## Ti3TaPdHg3C2 in P-3m1
ML-DFT (r2SCAN) results
bulk modulus: 140 GPa

## orthorhombic ordered CaIrIn1.5Ga0.5 in Pnma
ML-DFT (r2SCAN) results
bulk modulus: 82 GPa

## tetragonal Pt6NbTi in P-4
ML-DFT (r2SCAN) results
bulk modulus: 261 GPa

## monoclinic Ba7GeSe10S22 in C2/c
ML-r2SCAN+rVV10 results
bulk modulus: 27.8 GPa

## hexagonal PbPd5 in P6/mmm
ML-DFT (r2SCAN) results
bulk modulus: 152 GPa

## monoclinic Au2ZnCa8 in C2/m
ML-DFT (r2SCAN) results
bulk modulus: 27.3 GPa

## CaPrNiAlO6 in R3
ML-DFT (r2SCAN) results
bulk modulus: 191 GPa

## rhombohedral Cu7Ge6Bi3 in R-3m
ML-DFT (r2SCAN) results
bulk modulus: 83 GPa